Au2MoPd5 [No. 139] was studied in ML-DFT-r2SCAN, where its imaginary part of the interband dielectric function at 1 eV equals 57. Within ML-DFT-r2SCAN, Ga4PdY2Zn3 [No. 115] is found to have an imaginary part of the interband dielectric function at 1 eV of 28.1.